Predictions of a model fitted to DFT for materials that may not exist.

| Compound | Symmetry | System | Functional | Remark | Result |
|---|---|---|---|---|---|
| SnCs<sub>4</sub>Te<sub>4</sub> | No. 215 | - | ML-r2SCAN+rVV10 | - | predicted E<sub>gap</sub> 1.67 eV |
| AlGaMnS<sub>4</sub> | No. 76 | - | ML-HSE | - | electronic contribution to the dielectric constant 5.39 |
| BaZnGeSe4 | Ama2 | - | ML-r2SCAN and r2SCAN+rVV10 | - | ε<sub>s</sub> 9.2 |
| NbRb<sub>2</sub>F<sub>7</sub> | No. 15 | - | ML-r²SCAN | - | ε<sub>s</sub> 7.2 |
| interface of Ca<sub>0.5</sub>Sr<sub>0.5</sub>SnO<sub>3</sub> with BaZrO<sub>3</sub>, (001) orientation, at the in-plane lattice constant of LaInO<sub>3</sub> | - | - | an ML model of a dielectric-dependent hybrid + spin-orbit coupling | this method failed a lab check | CBO (BaZrO<sub>3</sub> − Sr<sub>0.5</sub>Ca<sub>0.5</sub>SnO<sub>3</sub>) 1.42 eV |
| C<sub>12</sub>H<sub>13</sub>N<sub>3</sub>O<sub>6</sub> | No. 4 | - | ML-r2SCAN+rVV10 | - | electron effective mass 10.9 m_0 |
| La<sub>4</sub>ThSi<sub>2</sub>Ni<sub>4</sub>Ag<sub>2</sub> | No. 71 | - | ML-HSE | - | predicted E<sub>gap</sub> 0.00 eV |
| film of Sc<sub>2</sub>Te<sub>3</sub>(001) on YN(100) | - | - | ML-r2SCAN+rVV10 with HSE06 band edges | - | VBO (Sc<sub>2</sub>Te<sub>3</sub> − YN) 0.78 eV |
| CrO2(NO3)2 | P21/c | (001) surface, from the bulk band edges | ML-r2SCAN+rVV10 | - | VBM depth below vacuum 8.55 eV |
| ZnNi<sub>6</sub>Nb<sub>6</sub> | No. 166 | - | ML-r²SCAN | - | formation energy from the elements -0.20 eV/atom |
| film of AgYTe<sub>2</sub>(100) on BeO(10-10) | - | - | ML-r2SCAN+rVV10 with HSE06 band edges | - | VBO (AgYTe<sub>2</sub> − BeO) 2.86 eV |
| InP/In0.4375Al0.0625Ga0.5P on GaAs(001) | - | - | ML-HSE06 + spin-orbit coupling | this method failed a lab check | CBO (In<sub>0.4375</sub>Al<sub>0.0625</sub>Ga<sub>0.5</sub>P − InP) 0.41 eV |
| ScAsS<sub>3</sub> | No. 62 | N<sub>S</sub> | ML-r2SCAN+rVV10 with HSE06 band edges | further charges may be stable | E(+1/0) - E<sub>VBM</sub> 0.29 eV |
| double-layer Sr<sub>3</sub>Fe<sub>2</sub>Te<sub>5</sub>Br<sub>2</sub> | - | - | ML-r2SCAN+rVV10 | this method failed a lab check | work of separation W<sub>sep</sub> 0.297 J/m2 |
| YRbS<sub>2</sub> | No. 166 | Zr<sub>Y</sub> | ML-DD-RSH-CAM | further charges may be stable | E(0/-1) - E<sub>VBM</sub> 4.00 eV |
| amorphous Te52Si25Al23 oxide | - | - | ML-r2SCAN+rVV10 | a learned potential made the glass | elastic modulus 55 GPa |
| a-B<sub>0.76</sub>In<sub>0.24</sub>O<sub>0.6</sub>N<sub>0.6</sub> | - | - | ML-r2SCAN+rVV10 | a learned potential made the glass | formation energy E<sub>f</sub> -1.53 eV/atom |
| P<sub>2</sub>Te<sub>2</sub>O<sub>9</sub> | No. 9 | Pt<sub>O</sub>, in the growth that favours it most | ML-r2SCAN with HSE06 band edges | further charges may be stable | formation energy with the Fermi level at midgap 3.45 eV |
| NbAgF<sub>6</sub> | No. 12 | - | ML-r²SCAN | - | hole effective mass m<sub>h</sub>* 4.4 m_0 |
| film of Ca<sub>0.7</sub>Sc<sub>0.3</sub>O<sub>1.15</sub> on GaN | - | - | ML-r2SCAN with hybrid band edges | a learned potential made the glass; this method failed a lab check | CBO (Ca<sub>0.7</sub>Sc<sub>0.3</sub>O<sub>1.15</sub> − GaN) 1.36 eV |
| Ga<sub>4</sub>FeO<sub>12</sub> | No. 1 | - | ML-r2SCAN+U | - | compression modulus 97 GPa |
| film of hexagonal GaN(0001)B on SrY<sub>2</sub>O<sub>4</sub>(001) | - | - | ML-r2SCAN+rVV10 with HSE06 band edges | - | VBO (GaN − SrY<sub>2</sub>O<sub>4</sub>) 0.88 eV |
| a-(SiO<sub>2</sub>)<sub>0.93</sub>(CaO)<sub>0.07</sub> | - | - | ML-r2SCAN+rVV10 | a learned potential made the glass | mass density 2.29 g/cm3 |
| Al<sub>2</sub>O<sub>3</sub>/crystalline HfNbC<sub>2</sub> interface | - | - | ML-r²SCAN | a learned potential made the glass; this method failed a lab check | WF_eff 3.87 eV |